Calculated results with some random noise added

| Compound | Case | Method | Remark | Transition level above valence band (+1/-1) [eV] |
|---|---|---|---|---|
| monoclinic HfO2 | O vacancy paired with interstitial H | approximate HSE06 | the atom fills the vacancy | 5.22 |